Calculated results with some random noise added

1. monoclinic ZrO2 [P21/c], Sr on the Zr sublattice in the first coordination shell of the Al-on-Zr substitution: approximate HSE06 (remark: the host may rearrange around Al_Zr–Sr_Zr(0); the host may rearrange around Al_Zr–Sr_Zr(-1)) ε(0/-1) above the valence band maximum 0.35 eV